Estimates from a network trained on simulations for possibly hypothetical materials (not simulated directly)

[an ML model of a dielectric-dependent hybrid + SOC] YLuO3/SrSn0.75Ti0.25O3 heterojunction, pseudomorphic on SrSn0.75Ti0.25O3(001) (remark: this method failed a lab check): hole barrier from the first layer into the second = 0.9 eV